Estimates, from a fitted model

# ML-estimated bulk modulus [GPa]; ML-estimated Debye temperature [K]; ML-estimated linear thermal expansion coefficient [10⁻⁶/K]; ML-estimated volume per atom [Å³ per atom]; ML-estimated thermal conductivity [W/(m K)]
Gd₂SrIr₂O₇: 160 344 8.9 12.92 2.85
NdNiPt₅: 190 272 9.7 16.84 24.1
Fe3Sn7: 90 289 16.7 19.35 6.9
NiH2SeO5 (C2/c): 54 400 16.8 10.31 3.07
Tb₆TaBiIr₆O₂₅: 180 359 6.5 12.58 2.42
Ni₂C (No. 58): 210 445 11.5 9.27 26.4
Lu₂O₂.₉S₀.₁: 150 387 8.0 14.20 7.3
Y₇S₆Cl₉: 32 248 14.9 26.1 2.82
Mn₂AgPt (No. 123): 120 271 13.5 15.56 42.3
MgC₆: 140 691 6.6 9.07 73
Re₀.₁₅Os₀.₈₅: 400 469 5.1 14.05 73
Ni0.77Zn0.23O: 190 556 11.6 9.33 11.2
Tl₁.₆₉Cd₀.₃₁Mn₂O₇ (No. 227): 200 380 8.0 11.25 2.82
CsKH₂: 11 192 29.2 27.4 1.88
In₈S₄.₉₈Te₁₀.₀₂ (No. 15): 27 171 13.9 30.2 0.75
CrCoO2: 180 512 8.6 10.19 10.1